Surrogate-model predictions

Formula; Functional; Remark; Result
Imm2 Cu2GeTe3(010) on Pnma LaInO3(001); ML-estimated r2SCAN+rVV10; this method failed a lab check: work of separation; work of interfacial separation 1.04 J/m²
I-42d AgAlS2(110) on P-3m1 HfS2(0001); ML-estimated r2SCAN+rVV10; -; work of interfacial separation 0.21 J/m²
tetragonal AgAlS2(110) covered by 2H delafossite AgAlO2(11-20); ML-estimated r2SCAN+rVV10; -; work of interfacial separation 1.02 J/m²
monoclinic MgWO4(010) covered by hexagonal NiAs(10-10); ML-estimated r2SCAN+rVV10; this method failed a lab check: work of separation; work of interfacial separation 0.28 J/m²
Fd-3m Ti2C(100) on C2/m Ga2O3(100); ML-estimated r2SCAN+rVV10; this method failed a lab check: work of separation; work of interfacial separation 2.63 J/m²
cubic Nb3Sn(100) covered by hexagonal HfB2(11-20); ML-estimated r2SCAN+rVV10; -; work of interfacial separation 4.75 J/m²
V(110) on a Mo2C(110) substrate; ML-estimated r2SCAN+rVV10; this method has passed no lab check, and failed one on pairs that react; work of separation (WoS) 5.04 J/m²
orthorhombic NbB(010) covered by rutile-type RuO2(110); ML-estimated r2SCAN+rVV10; -; work of interfacial separation 5.44 J/m²
P4/mbm YB4(110) on C2/m CuAl(10-1); ML-estimated r2SCAN+rVV10; -; work of interfacial separation 3.5 J/m²
orthorhombic ZrTe5(010) covered by face-centered cubic Al(100); ML-estimated r2SCAN+rVV10; -; work of interfacial separation 0.41 J/m²
hexagonal WC(10-11) covered by cubic Cu3Au(100); ML-estimated r2SCAN+rVV10; -; work of interfacial separation 3.7 J/m²
tetragonal MgF2(100) covered by NaCl-type TbAs(100); ML-estimated r2SCAN+rVV10; this method failed a lab check: work of separation; work of interfacial separation 0.51 J/m²